Estimates, from a fitted model

# ML-estimated band gap [electronvolts]; ML-estimated thermal conductivity κ [W m⁻¹ K⁻¹]
TiS1.94Se0.06 is 0.66, 4.54
Sr2Tm2WMgO9 is 3.6, 1.97
Zn2In2O5 is 2.9, 12.4
La1.2Bi0.8S3 is 1.2, 0.80
CaFe2O3 is 1.6, 4.27
Cu1.98Mg0.02O is 2.3, 4.77
NaLiMoO4 is 4.4, 2.43
In0.91Ga0.09N (F-43m) is 1.1, 34.7
ZrH2WO6 is 4.0, 2.67
ZnGa2Se3S is 2.8, 3.04
Li0.95Na0.05PO3 (Pc) is 8.2, 2.25
DyMn7O12 is 1.2, 4.23
GaN0.53As0.47 is 1.4, 14.5
Hf0.94Ti0.06SnTe4 is 0.37, 0.88
CsY2Te5Ag3 is 1.3, 0.58
Sr11Ti10O30.98S0.02 is 3.2, 9.2